Neural-network predictions (not calculations).

ZrW$_2$N$_4$ in P$\bar{3}$1m, trigonal / ML-r²SCAN+rVV10 / plasma frequency: 1.6 eV
tetragonal Ti2RhCoCu2Al2 in No. 115 / ML-r2SCAN meta-GGA / plasma frequency: 2.8 eV
InPtAl$_2$ in Cmcm, orthorhombic / ML-r2SCAN meta-GGA / plasma frequency: 5.4 eV
NiAs$_4$Pd$_3$ in Fmm2, orthorhombic / ML-r2SCAN meta-GGA / plasma energy in r2SCAN: 4.5 eV